{"compound": "NaZrON", "space_group": "Pmmn, orthorhombic", "method": "ML-r2SCAN+rVV10", "bulk modulus B [GPa]": 125}
{"compound": "Na4Hf5O12", "space_group": "P-3m1, trigonal", "method": "ML-r²SCAN", "formation energy [eV/atom]": -3.19}
{"compound": "Ca2ZnGa4Al3", "space_group": "P-4m2, tetragonal", "method": "ML-r²SCAN", "estimated bandgap energy [eV]": 0.00}
{"compound": "interface of Al0.5Ga0.5As0.75Sb0.25 with Hg0.1875Cd0.6875Mg0.125S0.875Se0.125, coherently strained to (001)-oriented GaSb", "method": "ML-HSE06 + spin-orbit coupling", "remark": "this method failed a lab check", "valence-band edge of the first layer above that of the second layer [eV]": 1.25}
{"compound": "Tl2AsCl5", "space_group": "I4mm, tetragonal", "system": "(213) surface plane, from the bulk band edges", "method": "ML-r2SCAN+rVV10", "ionization potential [eV]": 6.73}
{"compound": "Ca18NiTi6Ge2O36", "space_group": "Fmmm, orthorhombic", "method": "ML-r²SCAN", "ε_∞": 4.62}
{"compound": "C13H13N5O", "space_group": "P-1, triclinic", "system": "Si on the C site, growth conditions most conducive to defect formation", "method": "ML-r2SCAN with HSE06 band edges", "remark": "further charges may be stable", "defect formation energy E^f for a mid-gap Fermi level [eV]": 2.84}
{"compound": "WMo on an a-ZrO2 substrate", "method": "ML-r²SCAN", "remark": "a learned potential made the glass; this method failed a lab check", "EWF [eV]": 4.02}
{"compound": "Sc18V6AsPd15Au", "space_group": "Cmcm, orthorhombic", "method": "ML-r²SCAN", "shear modulus [GPa]": 42.7}
{"compound": "4H-SiC/a-La2Sn2O7 interface", "method": "ML-r2SCAN with hybrid band edges", "remark": "a learned potential made the glass; this method failed a lab check", "conduction band offset (barrier for electrons) [eV]": -0.93}
{"compound": "alpha-Ti3AlC2", "system": "single Al ↔ Ti site swap, charge: 0", "method": "ML-r²SCAN", "site-exchange energy for two neighboring atoms [eV]": 3.09}
{"compound": "film of CsCl(100) on SnSe(010) (Cmcm)", "method": "ML-r2SCAN+rVV10", "remark": "this method failed a lab check", "work of separation [J m⁻²]": 0.27}
{"compound": "LaSn3–6H-SiC(0001) interface", "method": "ML-r2SCAN with HSE06 band edges", "remark": "this method failed a lab check", "φ_Bn [eV]": 1.05}
{"compound": "C49-type TiSi2(001)–Cu(001) interface", "method": "ML-r2SCAN+rVV10", "remark": "this method failed a lab check", "work of separation [J m⁻²]": 3.20}
{"compound": "YSe–β-Ga2O3(001) interface", "method": "ML-r2SCAN with HSE06 band edges", "remark": "this method failed a lab check", "φ_Bn [eV]": -0.01}
{"compound": "amorphous B5Co25Fe53Zr17", "method": "ML-r²SCAN", "remark": "a learned potential made the glass", "energy of formation from the elements [eV/atom]": 0.02}